Predictions of a model fitted to DFT (not simulated directly)

Cs2HfBr6 (space group Fm-3m) was studied in ML-r2SCAN+rVV10 and r2SCAN, where its strongest infrared line's intensity equals 640 km/mol.

AgCrCsO₄ (space group P2₁/c) was studied in ML-r²SCAN, where its strongest infrared line's intensity equals 906 km/mol.